* InP (111)B with a CuScS2 (11-20) overlayer: ML-r²SCAN+rVV10 with HSE06 band edges valence offset (film less substrate) -0.16 eV
* LaSF (001) with a Ca2GeO4 (010) overlayer, lattice match 2: ML-r²SCAN+rVV10 with HSE06 band edges valence offset (film less substrate) -1.34 eV
* Fm-3m KI(100) on Pnma BaCl2(100): ML-r²SCAN+rVV10 with HSE06 band edges valence offset (film less substrate) 1.63 eV
* Ge (110) with an AgBr (100) overlayer, lattice match 2: ML-r²SCAN+rVV10 with HSE06 band edges valence offset (film less substrate) -1.31 eV
* Mg2Si (111) with a RbO (011) overlayer: ML-r²SCAN+rVV10 with HSE06 band edges valence offset (film less substrate) -1.30 eV
* Si (111) with a Xe (100) overlayer: ML-r²SCAN+rVV10 with HSE06 band edges valence offset (film less substrate) -3.11 eV
* GaP (110) with a tetragonal HfO2 (001) overlayer: ML-r²SCAN+rVV10 with HSE06 band edges valence offset (film less substrate) -3.58 eV
* Pna21 BeSiN2(100) on Pnnm OsAs2(101): ML-r²SCAN+rVV10 with HSE06 band edges valence offset (film less substrate) -2.16 eV
* BP (100) with a SnS (100) overlayer: ML-r²SCAN+rVV10 with HSE06 band edges valence offset (film less substrate) -0.16 eV
* ZnSe (111)A with a KBr (100) overlayer: ML-r²SCAN+rVV10 with HSE06 band edges valence offset (film less substrate) -2.04 eV
* GaAs (110) with a PdF4 (110) overlayer: ML-r²SCAN+rVV10 with HSE06 band edges valence offset (film less substrate) -1.82 eV
* Pmn21 Ag3PS4(010) on P4/nmm AgLaOS(001): ML-r²SCAN+rVV10 with HSE06 band edges valence offset (film less substrate) -0.71 eV
* BeO (11-20) with a BaMg2Sb2 (0001) overlayer: ML-r²SCAN+rVV10 with HSE06 band edges valence offset (film less substrate) 5.09 eV
* tetragonal ZrO2 (001) with a CaZnF4 (001) overlayer: ML-r²SCAN+rVV10 with HSE06 band edges valence offset (film less substrate) -1.76 eV
* SrIn2P2 (0001) with an AlGa3N4 (010) [wurtzite (11-20)] overlayer: ML-r²SCAN+rVV10 with HSE06 band edges valence offset (film less substrate) -2.03 eV
* R-3m RbSmO2(10-14) on R-3m PbSiF6(01-12): ML-r²SCAN+rVV10 with HSE06 band edges (remark: 4f levels left out) valence offset (film less substrate) 3.29 eV
* SrTiO3 (110) with a MgWO4 (010) overlayer: ML-r²SCAN+rVV10 with HSE06 band edges valence offset (film less substrate) -0.77 eV
* Ge2Sb2Te5 (0001) with a ZrSe3 (001) overlayer: ML-r²SCAN+rVV10 with HSE06 band edges valence offset (film less substrate) -0.84 eV
* PaCl5 (11-1) with a BaHBr (001) overlayer: ML-r²SCAN+rVV10 with HSE06 band edges valence offset (film less substrate) 2.02 eV
* Fd-3m La2Zr2O7(110) on Fm-3m CeO2(111): ML-r²SCAN+rVV10 with HSE06 band edges valence offset (film less substrate) 0.06 eV
* SrSnO3 (001) with a ScAlCO (01-12) overlayer: ML-r²SCAN+rVV10 with HSE06 band edges valence offset (film less substrate) 3.67 eV
* Ba2HfS4 (001) with a GaAs (110) overlayer: ML-r²SCAN+rVV10 with HSE06 band edges valence offset (film less substrate) 1.28 eV
* R-3m CsICl2(01-12) on F-43m GaAs(110): ML-r²SCAN+rVV10 with HSE06 band edges valence offset (film less substrate) -1.43 eV
* R-3m CuAlO2(01-12) on C2/m MgMoO4(110): ML-r²SCAN+rVV10 with HSE06 band edges valence offset (film less substrate) 2.79 eV